Compound & Symmetry & Case & Theory & Remark & Result \\
\hline
Tm₇P₃S₆ & No. 162 & - & ML-r2SCAN meta-GGA & - & ε_∞ 7.63 \\
a-Si₃₂Sc₄.₄O₄₉.₆N₁₄ & - & - & ML-r2SCAN meta-GGA & a learned potential made the glass & estimated band gap E_g including band-tail states 3.41 eV \\
CdPb₂As₂ & No. 166 & - & ML-r2SCAN+rVV10 & - & bulk modulus K 48.1 GPa \\
interface between Ag(001) and NaTaO₃(010) & - & - & ML-r2SCAN+rVV10 with HSE06 band edges & - & Schottky barrier Φ_n 0.59 eV \\
MoTc₄B₃ & No. 12 & - & ML-r2SCAN meta-GGA & - & estimated band gap 0.00 eV \\
PmPbO₃Cl & No. 12 & - & ML-r2SCAN meta-GGA & - & κ_L (avg., isotopically pure, 300 K, r2SCAN-BTE) 2.87 W/(m·K) \\
a-B₂₅.₂Si₉.₂La₃.₈O₆₁.₈ & - & - & ML-r2SCAN+rVV10 & a learned potential made the glass & density 2.59 g/cc \\
Sc5MgZn4 & P4/mmm & (110) surface & ML-RPBE & - & hydrogen adsorption energy calculated with the RPBE functional -0.84 eV \\
BaₓPb₁₋ₓTiO₃ (x = 0.5)/PbTiO₃ heterojunction, coherently strained to (001)-oriented NdScO₃ & - & - & an ML model of a dielectric-dependent hybrid + spin-orbit coupling & this method failed a lab check & valence-band offset (first layer minus the second layer) -0.31 eV \\
CdSe₁₋ₓTeₓ (x = 0.625)/CdSe₁₋ₓTeₓ (x = 0.6875) heterojunction, coherently strained to (110)-oriented CdTe & - & - & ML-HSE06 + spin-orbit coupling & this method failed a lab check & valence-band offset (first layer minus the second layer) -0.03 eV \\
MgHfAlB₆ (0001) surface & No. 183 & - & an ML model of the study of adsorption in HSE06 (starting from r2SCAN's structures) & - & energy of adsorption of NH₃ from the Heyd–Scuseria–Ernzerhof (HSE06) functional -1.35 eV \\
monolayer MoSe2 on Pb(100) & - & - & ML-r2SCAN+rVV10 & - & energy per unit area to separate the interface into unrelaxed slabs 0.38 J m⁻² \\
RbCeF5 & Cmce & - & ML-r2SCAN meta-GGA & - & estimated band gap 2.95 eV \\
a-SiO₂/(Ac,Mo)O_x/a-HfO₂ (Ac:Mo = 50:50 in the interlayer) & - & - & ML-r2SCAN meta-GGA & a learned potential made the glass; this method failed a lab check; the HfO2 is largely crystalline & shift in threshold voltage -0.459 V \\
SrLa₄Ti₄O₁₅ (022̄1) surface & No. 146 & - & ML-r2SCAN+rVV10 & - & valence band maximum below the vacuum level 6.03 eV \\
GdPaZr₆O₁₆ & No. 119 & temperature: 300 & ML-r2SCAN meta-GGA & - & κ_L (avg., isotopically pure, 300 K, r2SCAN-BTE) 2.40 W/(m·K) \\
GaN/a-Lu₀.₇Zr₀.₃O₁.₆₅ interface & - & - & ML-r2SCAN with hybrid band edges & a learned potential made the glass; this method failed a lab check & conduction-band offset (insulator minus the semiconductor) 1.52 eV \\
amorphous Ta0.7Dy0.3O2.2 on GaN & - & - & ML-r2SCAN with hybrid band edges & a learned potential made the glass; this method failed a lab check; 4f levels left out & conduction-band offset (insulator minus the semiconductor) 1.51 eV \\
InₓAl₁₋ₓAs (x = 0.25)/Si₁₋ₓGeₓ (x = 0.03125) heterojunction, coherently strained to (001)-oriented Si₀.₆₂₅Ge₀.₃₇₅ & - & - & ML-HSE06 + spin-orbit coupling & this method failed a lab check & conduction-band offset (second layer minus the first layer) -0.43 eV \\
YPd₃(100) [Pm3̄m] covered by ZrS₃(001) [P2₁/m] & - & - & ML-r2SCAN+rVV10 & this method failed a lab check & work of separation 2.06 J m⁻² \\
SrLaFe₂O₆ & No. 155 & - & ML-r2SCAN+U & - & Drude plasma frequency 2.64 eV \\
GaZn3 & I4/mmm & - & ML-r2SCAN meta-GGA & - & bulk modulus K 79 GPa \\
amorphous Si67P20Mg13 oxide & - & - & ML-r2SCAN with HSE06's shift & a learned potential made the glass; this method failed a lab check & estimated band gap energy by the Tauc method 7.29 eV \\
C6H2N3Cl3 & P21 & - & ML-r2SCAN+rVV10 & - & estimated band gap 3.16 eV \\